Estimated by a model fitted to DFT

compound, theory, remark, work of separation [J/m²]
I4/mmm TaNi2(110) on P63/mmc Li3P(10-10), ML-predicted r²SCAN+rVV10, this method failed a lab check: work of separation, 2.09
P42/mbc SeO2(100) on Fm-3m SrCl2(111), ML-predicted r²SCAN+rVV10, -, 0.36
P-31m Ta2N(11-2-1) on P-3m1 Hf2N2S(01-11), ML-predicted r²SCAN+rVV10, this method failed a lab check: work of separation, 2.34
orthorhombic LaOS(111) covered by L10 MnPt(001), ML-predicted r²SCAN+rVV10, this method failed a lab check: work of separation, 1.63
cubic LaSb(100) covered by orthorhombic Pd3S(110), ML-predicted r²SCAN+rVV10, -, 2.09
Pna21 ZnCl2(010) on I-42m Cu2CdSiTe4(001), ML-predicted r²SCAN+rVV10, -, 0.55
tetragonal TiAl3(001) covered by fcc Ag(110), ML-predicted r²SCAN+rVV10, -, 2.35
P63/mmc Ti2AlC(0001) on R-3c LaAlO3(0001), ML-predicted r²SCAN+rVV10, this method failed a lab check: work of separation, 1.96
R-3c LaCuO3(01-12) on P21/m ZrSe3(001), ML-predicted r²SCAN+rVV10, this method failed a lab check: work of separation, 0.63
orthorhombic Pb3O4(100) covered by cubic Ta3Al2C(110), ML-predicted r²SCAN+rVV10, this method failed a lab check: work of separation, 3.8
cubic LaRu2(100) covered by cubic SrPd2(100), ML-predicted r²SCAN+rVV10, -, 3.15
C2/m Ti8Se3(001) on Fm-3m Li2S(110), ML-predicted r²SCAN+rVV10, this method failed a lab check: work of separation, 0.98